crystal  space group  theory  remark  result
amorphous B2O3–Ta2O5–MgO (57.9 mol% B2O3, 17.5 mol% Ta2O5, 24.6 mol% MgO)  -  ML-r2SCAN with HSE06's shift  a learned potential made the glass; this method failed a lab check  estimated Tauc gap 5.27 eV
CsRbBa3RhNb3O13  #63  ML-r2SCAN+rVV10  -  estimated band gap 0.88 eV
AsSbO4  #63  ML-hybrid DFT (HSE06)  -  electronic permittivity 3.76
amorphous Si78C11N11 (2.483 g/cm3)  -  ML-DFT (r2SCAN)  a learned potential made the glass  static dielectric constant 17.2